Machine-learning estimates, not calculations

{"compound": "hexagonal Co (0001) grown on MgPSe₃ (0001)", "method": "ML-estimated r2SCAN+rVV10", "remark": "this method failed a lab check: work of separation", "work of separation [J/m²]": 1.39}
{"compound": "ZrSi (001) grown on YOF (0001)", "method": "ML-estimated r2SCAN+rVV10", "remark": "this method failed a lab check: work of separation", "work of separation [J/m²]": 0.77}
{"compound": "MgF₂ (101) grown on trigonal GeO₂ (01-11)", "method": "ML-estimated r2SCAN+rVV10", "work of separation [J/m²]": 0.96}
{"compound": "YH₂ (110) grown on Ca₃SiO (001)", "method": "ML-estimated r2SCAN+rVV10", "remark": "this method failed a lab check: work of separation", "work of separation [J/m²]": 1.42}
{"compound": "Tm₂O₂S (01-11) grown on GaF₃ (01-12)", "method": "ML-estimated r2SCAN+rVV10", "work of separation [J/m²]": 0.92}
{"compound": "BaNb₄O₆ (001) grown on Nb₃B₂ (100)", "method": "ML-estimated r2SCAN+rVV10", "work of separation [J/m²]": 2.3}
{"compound": "Au(001) on NbSi2(11−21) (C40 structure)", "method": "ML-estimated r2SCAN+rVV10", "remark": "this method has passed no lab check, and failed one on pairs that react", "work of separation [J/m²]": 2.72}
{"compound": "P6/mmm TiB2(0001) on I-42d AgGaSe2(103)", "method": "ML-estimated r2SCAN+rVV10", "remark": "this method failed a lab check: work of separation", "work of separation [J/m²]": 3.33}
{"compound": "TaO₂ (100) grown on NbSi₂ (10-10)", "method": "ML-estimated r2SCAN+rVV10", "work of separation [J/m²]": 2.04}
{"compound": "In (101) grown on Ir₃Si (110)", "method": "ML-estimated r2SCAN+rVV10", "work of separation [J/m²]": 3.55}
{"compound": "ZrTe (10-10) grown on Mo₃Ge (110)", "method": "ML-estimated r2SCAN+rVV10", "work of separation [J/m²]": 2.24}
{"compound": "ScRh₃ (111) grown on NbSi₂ (0001)", "method": "ML-estimated r2SCAN+rVV10", "work of separation [J/m²]": 4.84}
{"compound": "PdSb₂ (110) grown on cubic TaN (100)", "method": "ML-estimated r2SCAN+rVV10", "work of separation [J/m²]": 1.7}
{"compound": "I4/mcm Nb5Si3(110) on Im-3 IrAs3(110)", "method": "ML-estimated r2SCAN+rVV10", "remark": "this method failed a lab check: work of separation", "work of separation [J/m²]": 3.66}
{"compound": "PdGa (100) grown on Li (100)", "method": "ML-estimated r2SCAN+rVV10", "work of separation [J/m²]": 2.06}
{"compound": "Cu₁₅Si₄ (100) grown on AuSn (10-11)", "method": "ML-estimated r2SCAN+rVV10", "work of separation [J/m²]": 2.04}